Machine-learning estimates for possibly hypothetical materials (not calculations):

With ML-r²SCAN with HSE06 band edges, we obtain for ZrPt3 on CdS(0001) (remark: this method failed a lab check) an n-type Schottky barrier of 0.02 eV.
Calculations on the As_La–La_As double antisite in lanthanum nickel arsenide LaNiAs in F-43m, no. 216 (charge: 0) with ML-r²SCAN yield an E_f (close antisite pair) of 5.40 eV.
Calculations on 1L zirconium nitride chloride supported on Ti3C2Cl2 with ML-r²SCAN+rVV10 yield a work of separation without relaxation of 0.23 J/m².
Calculations on amorphous Au63Ga28Al9 oxide with ML-r²SCAN (remark: a learned potential made the glass) yield a static dielectric constant of 12.9.
Calculations on MgTa on amorphous HfO2 with ML-r²SCAN (remark: a learned potential made the glass; this method failed a lab check) yield a Φm,eff of 3.30 eV.
With ML-r²SCAN, we obtain for the (11-23) facet of BaPdZnIn intermetallic in R3m, no. 160 a WF of 3.05 eV.
With ML-r²SCAN with HSE06 band edges, we obtain for Au2Ga in contact with AlGaN2(0001) (remark: this method failed a lab check) an n-type Schottky barrier of 1.75 eV.
Calculations on the lead metastannate/BaxCa1−xZrO3 (x = 0.5) heterojunction, coherently strained to (001)-oriented BaTiO3 with an ML model of a dielectric-dependent hybrid + SOC (remark: this method failed a lab check) yield a conduction band offset (Ba0.5Ca0.5ZrO3 relative to PbSnO3) of 1.55 eV.